Estimated by a model fitted to DFT

According to ML-estimated r2SCAN+rVV10, I4/mmm TiH2(101) covered by Cmcm Hf3AlN(021) has a separation work of 3 J/m². At the ML-estimated r2SCAN+rVV10 level, I4122 CdAs2(110) covered by Pnma Sn2S3(001) shows a separation work of 0.6 J/m².